This document contains no calculations or measurements, only machine-learned estimates of what each named method would give. Some random noise has been added.

According to surrogate r2SCAN, the interfacial segregation energy for the Zn interstitial in the interfacial region of Gd$_5$Si$_3$/Si(111) (remark: an idealized interface) equals about -2.5 eV.
In surrogate HSE06, the incremental interstitial binding energy associated with the Pd_i defect attached to the Be2V cluster in α-Ge (remark: all defects neutral) is 3.3 eV.
For reference, the surrogate HSE06 binding energy (positive if they attract) (between neutral defects) for a complex of a gold-on-yttrium substitution and a lithium interstitial defect in cubic yttrium(III) oxide is 4.9 eV.
With surrogate HSE06, the binding energy (positive if they attract) (between neutral defects) for a defect pair of a substitutional zinc atom and a substitutional molybdenum atom in Si is about 0.3 eV.
Next is the Ni_i defect trapped by a cluster of three In substituted next to a vacancy in diamond-cubic germanium (Fd-3m, #227), where surrogate HSE06 puts the neutral-interstitial binding energy at 0.92 eV.
System: interstitial H at the interface that Ge(100) forms with HfW$_2$ (remark: an idealized interface); functional: surrogate r2SCAN; interface segregation energy (lowest-energy interface site minus semiconductor bulk site): about -1.83 eV.
System: a substitutional Sb atom at an interface site in the ZrC/Si(110) stack (remark: an idealized interface); functional: surrogate r2SCAN; best-site segregation energy: -1.0 eV.
For Mo on Ge's site next to Pd on Ge's site in diamond-cubic Ge (Fd-3m), the binding energy of the complex for neutral pair from neutral constituents (positive means attraction) expected from surrogate HSE06 is about 0.8 eV.
